Formula  Space group  Functional  ρλ [×10⁻¹⁶ Ω m²]
HfNSb  No. 129  ML-DFT-r2SCAN  16.8
Ag₈Al₂Zr  No. 10  ML-DFT-r2SCAN  19.3
PdCo4  Pmma  ML-DFT-r2SCAN  8.2
CaCuGa₂Zn  No. 119  ML-DFT-r2SCAN  10.1